ML-r2SCAN meta-GGA gives the Zr5Pb3/aluminum phosphide (001) contact an interface energy per unit area of 0.1 J/m2.
ML-r2SCAN meta-GGA predicts that the Fe3Ge/aluminum antimonide (110) contact has an interface energy per unit area of 2.0 J/m2.
ML-r2SCAN meta-GGA predicts that the TaCr2/beryllium telluride (001) contact has an interface energy per unit area of 1.5 J/m2.
ML-r2SCAN meta-GGA gives the Cu2As/InGaAs2(110) contact an interface energy per unit area of 0.5 J/m2.
ML-r2SCAN meta-GGA gives VPd2 on InP(110) an interface energy per unit area of 0.0 J/m2.
ML-r2SCAN meta-GGA gives the TaCr2/aluminum antimonide (110) contact an interface energy per unit area of 1.2 J/m2.
ML-r2SCAN meta-GGA predicts that the NbIr/germanium(110) contact has an interface energy per unit area of 0.8 J/m2.
ML-r2SCAN meta-GGA gives Na on InAlP2(001) an interface energy per unit area of -0.5 J/m2.